| Crystal | Space group | System | Functional | Result |
|---|---|---|---|---|
| MnO4Sn | C2/m, #12 | - | ML-DFT-HSE06 | electronic polarisability 9.5 Å³ per formula unit |
| BaNi3P | P4/nmm, #129 | - | ML-DFT-r2SCAN | interband ε2 (3 eV) 8.2 |
| Ta9VO25 | Pm | (011) surface, from the bulk band edges | ML-DFT-HSE06 | electron affinity 5.23 eV |
| As2BBaO8 | I-4m2, #119 | - | ML-r²SCAN+U shifted to the HSE06 gap | refractive index at 589 nm 1.74 |